Properties predicted by machine learning for known or invented materials (not calculations)

Calculations on Pd36Cu3FeGa2Hf15 in Cmmm with ML-r²SCAN yield an interband ε2 (0.75 eV) of 30.1.
Calculations on RuCo6Mn5 in Cmmm with ML-r²SCAN yield an interband ε2 (0.75 eV) of 45.5.
With ML-r²SCAN, we obtain for Rh2Pt3Ni4Ta3 in I4/mmm an interband ε2 (0.75 eV) of 38.6.
Calculations on Au10Al7TaBa in P1 with ML-r²SCAN yield an interband ε2 (0.75 eV) of 62.